{"formula": "Be2Fe on Si (001), with Cl segregation", "xc": "ML-r²SCAN with HSE06 band edges", "remark": "this method failed a lab check", "Schottky barrier to the conduction band [eV]": 0.51}
{"formula": "Li5Ca2Zn12", "sg": "R-3m", "xc": "ML-r²SCAN+rVV10", "E_form [eV atom⁻¹]": -0.23}
{"formula": "Al0.9Sr0.1O1.45/GaN insulator-semiconductor interface", "xc": "ML-r²SCAN with hybrid band edges", "remark": "a learned potential made the glass; this method failed a lab check", "CBO (Al0.9Sr0.1O1.45 − GaN) [eV]": 2.51}
{"formula": "Ba4Y4CoIr", "sg": "Cmmm", "xc": "ML-r²SCAN", "G [GPa]": 10.1}
{"formula": "ScGa7N8", "sg": "Cm", "case": "interstitial H", "xc": "an ML model of the study of a defect (r²SCAN, against HSE06's band edges)", "remark": "further charges may be stable", "defect formation energy (DFE) with EF at the center of the band gap, under defect-favoring growth conditions [eV]": 1.11}
{"formula": "film of Al (111) on SiO2 (100) (rutile structure)", "xc": "ML-r²SCAN+rVV10", "remark": "this method failed a lab check", "W_sep [J/m2]": 0.21}
{"formula": "C11H7NO2", "sg": "P-1, No. 2", "xc": "ML-r²SCAN+rVV10", "electron band mass [m_0]": 5.4}
{"formula": "PbGaNF", "sg": "P4/nmm, No. 129", "xc": "ML-HSE06", "estimated E_gap [eV]": 0.00}
{"formula": "Hf3Cu4Mg4", "sg": "Immm, No. 71", "case": "neutral hafnium vacancy defect (VHf), hafnium chemical potential at its upper limit", "xc": "ML-r²SCAN", "formation enthalpy [eV]": 2.46}
{"formula": "MgMoIr", "sg": "Imma, No. 74", "case": "(011) surface plane", "xc": "ML-r²SCAN", "WF [eV]": 3.50}
{"formula": "Zn (0001)/single-layer SnSe2", "xc": "ML-r²SCAN+rVV10", "work of separation without relaxation [J/m2]": 0.65}
{"formula": "film of Sb (0001) on ThO2 (110) (fluorite structure)", "xc": "ML-r²SCAN+rVV10", "remark": "this method failed a lab check", "W_sep [J/m2]": 0.40}
{"formula": "Sc3Si5 on ZnO(0001)", "xc": "ML-r²SCAN with HSE06 band edges", "remark": "this method failed a lab check", "Schottky barrier to the conduction band [eV]": -0.60}
{"formula": "Al0.0625Ga0.9375P0.625Sb0.375/SiSn (Sn content 12.5%), coherently strained to (001)-oriented Si0.25Ge0.75", "xc": "ML-HSE06 + spin-orbit coupling", "remark": "this method failed a lab check", "VBO (Al0.0625Ga0.9375P0.625Sb0.375 − Si0.875Sn0.125) [eV]": 0.22}
{"formula": "LuIrP", "sg": "P-6m2, No. 187", "case": "neutral phosphorus vacancy defect (VP), phosphorus chemical potential at its upper limit", "xc": "ML-r²SCAN", "formation enthalpy [eV]": 3.22}
{"formula": "V3Pt on diamond (111)", "xc": "ML-r²SCAN", "energy per unit interface area [J/m2]": 3.30}
{"formula": "NdYSc2GeO8", "sg": "I-4m2, No. 119", "xc": "ML-r²SCAN", "hole mass [m_0]": 2.53}
{"formula": "YIn3 on Ge(001)", "xc": "ML-r²SCAN", "energy per unit interface area [J/m2]": 0.42}
{"formula": "NiGeO3", "sg": "R-3", "case": "(0001) surface", "xc": "ML-r²SCAN", "valence band maximum below the vacuum level [eV]": 5.37}
{"formula": "Ta2MoOs", "sg": "F-43m, No. 216", "xc": "ML-r²SCAN", "K0 [GPa]": 277}
{"formula": "Hf6CB", "sg": "P-31c, No. 163", "case": "(11-24) surface plane", "xc": "ML-r²SCAN", "WF [eV]": 3.80}
{"formula": "non-crystalline La0.56Hf0.38Zr0.06O1.72", "xc": "ML-r²SCAN", "remark": "a learned potential made the glass", "static relative permittivity": 23.2}
{"formula": "BaSrBi2O6", "sg": "P4/mmm, No. 123", "xc": "ML-TASK", "estimated E_gap [eV]": 0.00}
{"formula": "Mg2ZnO3", "sg": "C2/c, No. 15", "case": "(10-1) surface plane", "xc": "ML-r²SCAN", "valence band maximum below the vacuum level [eV]": 5.17}